# Learned estimates of DFT results for possibly hypothetical materials (not first-principles results)

When the (210) surface of ThTaSn2 (Pnma) is calculated with ML-r2SCAN+rVV10, the work function is 4.05 eV.

When the (100) surface of ThTi2O6 (C2/c) is calculated with ML-r²SCAN, the surface energy is 1.01 J m⁻².

When a (114)-oriented Ca2Ni2Pt2P3 surface (I-4m2, #119) is calculated with ML-r²SCAN, the surface energy is 1.05 J m⁻².

When Sr4Bi3As2PdPt2 (P1, #1) is calculated with ML-r2SCAN+rVV10, the G-modulus is 24.2 GPa.

We ran ML-r2SCAN+rVV10 on Te7O6F30 (R-3, #148) (remark: without LO-TO splitting) and found that its highest Γ-point phonon frequency is 887 1/cm.

We ran ML-r2SCAN+rVV10 on amorphous Zr54Hf22Si16B8 oxynitride with 19% N (remark: a learned potential made the glass) and found that its gravimetric density is 5.85 g/cm^3.

We ran ML-HSE on Zn3B7O13I (R3c, #161) and found that its estimated bandgap is 5.90 eV.

We ran ML-HSE06 + spin-orbit coupling on Mg0.0625Cd0.125Zn0.8125O/ZnO on MgO(0001) (remark: this method failed a lab check) and found that its conduction band lineup (ZnO measured from Mg0.0625Cd0.125Zn0.8125O) is 0.25 eV.

We ran ML-r2SCAN+rVV10 on the Ga(010)/Ca-terminated CaSnO3(010) interface (remark: this method failed a lab check) and found that its work of separation W_sep is 0.93 J m⁻².

We ran ML-r2SCAN+rVV10 on CrTeS4 (P2/m, #10) (remark: without LO-TO splitting) and found that its highest Γ-point phonon frequency is 360 1/cm.

We ran ML-r2SCAN+rVV10 on the Ti2AsTe2 homobilayer (remark: this method failed a lab check) and found that its ideal work of separation is 0.371 J m⁻².

We ran ML-r²SCAN on La3TaO7 (Pnma, #62) and found that its compression modulus is 128 GPa.